{"formula": "Mn2Zn2Si", "sg": "P-3m1", "case": "v_Mn^0 center, manganese chemical potential at its upper limit", "xc": "ML-DFT-r2SCAN", "energy of formation [eV]": 0.84}
{"formula": "RuSiO4", "sg": "C2/m", "case": "v_O^0 center, oxygen chemical potential at its upper limit", "xc": "ML-DFT-r2SCAN", "energy of formation [eV]": 3.72}
{"formula": "AlHf3N2", "sg": "P63/mmc", "case": "v_N^0 center, nitrogen chemical potential at its upper limit", "xc": "ML-DFT-r2SCAN", "energy of formation [eV]": 3.85}
{"formula": "FeP10", "sg": "P-1", "case": "v_P^0 center, phosphorus chemical potential at its upper limit", "xc": "ML-r2SCAN+rVV10", "energy of formation [eV]": 2.38}
{"formula": "Na12Fe12Te7SO48", "sg": "R-3", "case": "v_O^0 center, oxygen chemical potential at its upper limit", "xc": "ML-r2SCAN+rVV10", "energy of formation [eV]": 2.35}
{"formula": "FeSbTe", "sg": "P21/c", "case": "neutral Fe vacancy, Fe-rich", "xc": "ML-DFT-r2SCAN", "energy of formation [eV]": 1.01}
{"formula": "Mg4Ta2O9", "sg": "P-3c1", "case": "neutral Ta vacancy, Ta-rich", "xc": "ML-DFT-r2SCAN", "energy of formation [eV]": 15.85}
{"formula": "TaNbS2", "sg": "P63/mmc", "case": "v_Ta^0 center, tantalum chemical potential at its upper limit", "xc": "ML-DFT-r2SCAN", "energy of formation [eV]": 1.61}
{"formula": "Sr2FeNbO6", "sg": "P-1", "case": "v_O^0 center, oxygen chemical potential at its upper limit", "xc": "ML-DFT-r2SCAN", "energy of formation [eV]": 4.75}
{"formula": "SrNiPtSn2", "sg": "P4/nmm", "case": "v_Ni^0 center, nickel chemical potential at its upper limit", "xc": "ML-DFT-r2SCAN", "energy of formation [eV]": 0.52}
{"formula": "Sc6SnTe5", "sg": "C2/m", "case": "v_Te^0 center, tellurium chemical potential at its upper limit", "xc": "ML-DFT-r2SCAN", "energy of formation [eV]": 3.72}
{"formula": "Pt4SnSe5", "sg": "I4/m", "case": "v_Pt^0 center, platinum chemical potential at its upper limit", "xc": "ML-r2SCAN+rVV10", "energy of formation [eV]": 0.69}
{"formula": "EuCo3Fe8O16", "sg": "Cm", "case": "v_O^0 center, oxygen chemical potential at its upper limit", "xc": "ML-r2SCAN+U", "energy of formation [eV]": 3.50}
{"formula": "CaSi", "sg": "Pm-3m", "case": "v_Ca^0 center, calcium chemical potential at its upper limit", "xc": "ML-DFT-r2SCAN", "energy of formation [eV]": 1.39}
{"formula": "Ge2SiS6", "sg": "Fdd2", "case": "v_S^0 center, sulfur chemical potential at its upper limit", "xc": "ML-r2SCAN+rVV10", "energy of formation [eV]": 1.27}
{"formula": "tsumoite (BiTe)", "case": "v_Bi^0 center, bismuth chemical potential at its upper limit", "xc": "ML-r2SCAN+rVV10", "energy of formation [eV]": 1.06}
{"formula": "Mg3Cr2O9", "sg": "Cmcm", "case": "v_O^0 center, oxygen chemical potential at its upper limit", "xc": "ML-r2SCAN+rVV10", "energy of formation [eV]": 3.39}
{"formula": "YCu4Ag", "sg": "F-43m", "case": "v_Cu^0 center, copper chemical potential at its upper limit", "xc": "ML-DFT-r2SCAN", "energy of formation [eV]": 1.07}
{"formula": "Mg2SiTe4", "sg": "I-42m", "case": "v_Te^0 center, tellurium chemical potential at its upper limit", "xc": "ML-DFT-r2SCAN", "energy of formation [eV]": 2.28}
{"formula": "NiTiMoO6", "sg": "Pbcn", "case": "neutral O vacancy, O-rich", "xc": "ML-DFT-r2SCAN", "energy of formation [eV]": 4.06}
{"formula": "Zr3Pd2Zn7", "sg": "R-3m", "case": "neutral Zr vacancy, Zr-rich", "xc": "ML-DFT-r2SCAN", "energy of formation [eV]": 2.36}
{"formula": "Zn6GeS4O4", "sg": "I-4", "case": "v_O^0 center, oxygen chemical potential at its upper limit", "xc": "ML-DFT-r2SCAN", "energy of formation [eV]": 3.60}
{"formula": "SrSb2Zn4", "sg": "P42/mnm", "case": "v_Zn^0 center, zinc chemical potential at its upper limit", "xc": "ML-DFT-r2SCAN", "energy of formation [eV]": -0.09}
{"formula": "Gd2SiO5", "sg": "Pnma", "case": "v_Gd^0 center, gadolinium chemical potential at its upper limit", "xc": "ML-DFT-r2SCAN", "energy of formation [eV]": 14.18}